{"compound": "ScF3", "space_group": "Pm-3m", "method": "ML-r2SCAN", "highest polar longitudinal frequency [cm-1]": 663}